ML estimates for possibly hypothetical materials:

Crystal, Space group, Case, Theory, Remark, Result
Ba6Nb2O11, P1, (101) surface, ML-r2SCAN+rVV10, -, ionisation energy 3.68 eV
Y4Sc2O9, C2/m, -, ML-DFT-r2SCAN, without LO-TO splitting, top zone-centre optical mode 686 cm^-1